Estimates for ideal, clean interfaces

ML-predicted r2SCAN+rVV10 predicts that R-3m RbHoSe2 (10-11) with a Pm-3m ZrRu (111) overlayer (remark: this method failed a lab check: work of separation) has a work of separation of 1.42 J/m².
ML-predicted r2SCAN+rVV10 gives I4_1/amd LuPO4 (100) with a P6_3/mmc NiAs (10-11) overlayer (remark: this method failed a lab check: work of separation) a work of separation of 0.7 J/m².
ML-predicted r2SCAN+rVV10 predicts that R-3m RbDyO2 (10-14) with a P-3m1 CaMg2As2 (10-11) overlayer has a work of separation of 0.78 J/m².
ML-predicted r2SCAN+rVV10 predicts that Nb (110) on an YPO4 (100) (zircon type) substrate (remark: this method failed a lab check: a work of adhesion's change between two substrates) has a work of separation of 1.2 J/m².